README: all listed values are machine-learned estimates of what the stated method would give and should not be cited as calculations or measurements. Some random noise has been added.

ML-r2SCAN puts the segregation energy (best interface site versus semiconductor bulk, negative values favour pile-up) for one Hf atom in an interstitial position at the boundary between Si(001) and a film of TaGe2 (remark: an idealized interface) at -3.3 eV.
The interfacial work of separation obtained with ML-r2SCAN for the Na(110)/BaO(001) (rock salt structure) junction incorporating 0.80 ML of H (remark: not checked against measurements) is 0.62 J/m².
We report the ML-r2SCAN dopant segregation energy for a substitutional Sb atom at the amorphous Tm0.9Zn0.1O1.45/Ge(001) interface (remark: an idealized interface; a learned potential made the glass) as -1.2 eV.
With ML-r2SCAN, the segregation energy (negative when the best interface site is more stable than a site inside the semiconductor) for Al on the Ge sublattice in the interfacial region of Re (hcp)/Ge(110) (remark: an idealized interface) is -1.20 eV.
Q: What is the ML-HSE06 stepwise interstitial binding energy for Ge containing the F_i defect attached to a vacancy with four Se on neighbouring lattice sites (remark: all defects neutral)? A: 1.4 eV.
